Estimates, from a fitted model

For each compound: ML-estimated modulus of rigidity [GPa]; ML-estimated bulk modulus B [GPa]
Ti₀.₉₅In₀.₀₅ = 46.2 105
scandium monocarbide = 100 158
Cu2 Mn3 = 57 100
Cs1 Pd1 Sn2 = 10.6 22.6
Fe₁.₅₆Rh₀.₄₄ = 66 158
Er5Bi3 = 33.2 65
Pd₀.₁₈Cu₀.₈₂ = 48.2 152
Mg1 Pd2 Sb2 Zr1 = 42.3 100